| compound | symmetry | case | method | remark | charge-state transition level (0/+1) referenced to the VBM [eV] |
|---|---|---|---|---|---|
| ordered Mg0.5Cd0.5Te | R3m | antisite Cd on the Te sublattice | ML-HSE06 | further charges may be stable | 1.25 |
| ordered In0.75Ga0.25N | Cm | B atom occupying a N lattice site | ML-r²SCAN with HSE06 band edges | further charges may be stable | 0.85 |
| orthorhombic LaLuO3 | - | O self-interstitial | ML-HSE06 | further charges may be stable | 0.48 |
| PbTe | Fm-3m | Dy atom occupying a Pb lattice site | ML-r²SCAN+rVV10 with HSE06 band edges | further charges may be stable; 4f levels left out | 1.13 |
| LuTaO4 | I41/a | Zr atom occupying a Lu lattice site | ML-HSE06 | further charges may be stable | 5.15 |
| MgP2 | I4122 | interstitial H | ML-r²SCAN+rVV10 with HSE06 band edges | further charges may be stable | 1.42 |
| AgVO3·H2O | Pnma | Cl atom occupying an O lattice site | ML-r²SCAN+rVV10 with HSE06 band edges | further charges may be stable | 1.83 |
| CuHg2InS4 | Pmn21 | Cl atom occupying a S lattice site | ML-r²SCAN with HSE06 band edges | further charges may be stable | 0.71 |
| InAs3O9 | Cc | antisite In on the As sublattice | ML-r²SCAN with HSE06 band edges | further charges may be stable | 1.42 |
| chalcopyrite AgAlTe2 | - | Te self-interstitial | ML-DD-RSH-CAM | further charges may be stable | 0.41 |
| monoclinic CoAs2 | - | Sn atom occupying an As lattice site | ML-r²SCAN with HSE06 band edges | further charges may be stable | 0.08 |
| AuAlTe2 | Ibam | interstitial H | ML-HSE06 | further charges may be stable | 1.02 |
| CuGa2AsS2 | I-4m2 | Ni on Cu's site | ML-r²SCAN with HSE06 band edges | further charges may be stable | 0.62 |
| Sr2VN3 | C2/c | Li atom occupying a Sr lattice site | ML-r²SCAN with HSE06 band edges | further charges may be stable | 0.08 |
| SrMg3SiN4 | I41/a | Co atom occupying a Mg lattice site | ML-r²SCAN with HSE06 band edges | further charges may be stable | 1.19 |
| ZnGaAsS | R3m | Fe atom occupying a Zn lattice site | ML-HSE06 | further charges may be stable | 0.02 |
| Na4UO5 | P3112 | U vacancy | ML-r²SCAN with HSE06 band edges | further charges may be stable | 1.46 |
| BeO | P63mc | C atom occupying an O lattice site | ML-r²SCAN with HSE06 band edges | further charges may be stable | 2.93 |
| Cd3SiO5 | P4/nmm | In atom occupying a Cd lattice site | ML-HSE06 | further charges may be stable | 2.53 |
| Ag3VO3S | P21/m | S vacancy | ML-HSE06 | further charges may be stable | 0.80 |
| InAlSb2 | P-4m2 | Ga on Sb's site | ML-r²SCAN with HSE06 band edges | further charges may be stable | 0.05 |
| P | Cmce | Se on P's site | ML-HSE06 | further charges may be stable | 0.14 |
| scheelite-type CaSeO4 | - | Be atom occupying a Ca lattice site | ML-r²SCAN with HSE06 band edges | further charges may be stable | 1.18 |
| KZnGaAl2P4 | P21 | antisite Zn on the Ga sublattice | ML-r²SCAN with HSE06 band edges | further charges may be stable | 0.13 |
| Ba2CaAl2P4 | C2/m | Ir atom occupying a Ca lattice site | ML-r²SCAN+rVV10 with HSE06 band edges | further charges may be stable | 0.50 |
| Ba2SeO | P-1 | Se on Ba's site | ML-DD-RSH-CAM | further charges may be stable | 1.30 |
| ordered In0.5Al0.5P | P-4m2 | P self-interstitial | ML-r²SCAN+rVV10 with HSE06 band edges | further charges may be stable | 1.07 |
| Cd3TeSe2 | Cc | antisite Te on the Cd sublattice | ML-DD-RSH-CAM | further charges may be stable | 0.93 |
| Th3N4 | P31c | Th on N's site | ML-DD-RSH-CAM | further charges may be stable | 2.09 |
| ZnBe3Se4 | P-43m | Tb atom occupying a Zn lattice site | ML-HSE06 | further charges may be stable; 4f levels left out | 2.93 |
| Mg5CdO6 | C2/m | Co atom occupying a Mg lattice site | ML-HSE06 | further charges may be stable | 1.39 |
| NaSrSb | Pnma | Sr self-interstitial | ML-HSE06 | further charges may be stable | 1.53 |